A fitted model's guesses for known or invented materials (not calculations)

Ir(001) on ZnWO4(010) (wolframite structure) / ML-r2SCAN+rVV10 with HSE06 band edges / Φ_Bn 0.86 eV
Fe(110) on CeO2(111) (fluorite structure) / ML-r2SCAN+rVV10 with HSE06 band edges / Φ_Bn 0.72 eV
Bi(0001) on Y2SiO5(−111) (X2 oxyorthosilicate structure) / ML-r2SCAN+rVV10 with HSE06 band edges / Φ_Bn 3.33 eV
Hf(0001)/CeO₂(110) / ML-r2SCAN+rVV10 with HSE06 band edges / Φ_Bn 0.54 eV
Nb(110)/YTaO₄(010) / ML-r2SCAN+rVV10 with HSE06 band edges / Φ_Bn 1.16 eV
Ni(111)/BaWO₄(101) / ML-r2SCAN+rVV10 with HSE06 band edges / Φ_Bn 2.50 eV
Cu(001)/Ca-ended CaZrO₃(010) / ML-r2SCAN+rVV10 with HSE06 band edges / Φ_Bn 1.98 eV
Rh(111)/K-ended KMgF₃(001) / ML-r2SCAN+rVV10 with HSE06 band edges / Φ_Bn 5.82 eV
In(101) on GeO2(0001) (quartz structure) / ML-r2SCAN+rVV10 with HSE06 band edges / Φ_Bn 0.19 eV
Co(0001) on CdF2(110) (fluorite structure) / ML-r2SCAN+rVV10 with HSE06 band edges / Φ_Bn 0.65 eV
CuPd(110)/SnO2-ended BaSnO₃(001) / ML-r2SCAN+rVV10 with HSE06 band edges / Φ_Bn 0.35 eV
W(110)/LaInO₃(001) / ML-r2SCAN+rVV10 with HSE06 band edges / Φ_Bn 0.89 eV
Pd(111)/LaGaO₃(010) / ML-r2SCAN+rVV10 with HSE06 band edges / Φ_Bn 3.40 eV
NiAl(110)/rutile-type TiO₂(101) / ML-r2SCAN+rVV10 with HSE06 band edges / Φ_Bn 0.39 eV
Pt(111)/LaPO₄(010) / ML-r2SCAN+rVV10 with HSE06 band edges / Φ_Bn 4.60 eV
Ir(111)/PbWO₄(101) / ML-r2SCAN+rVV10 with HSE06 band edges / Φ_Bn 2.38 eV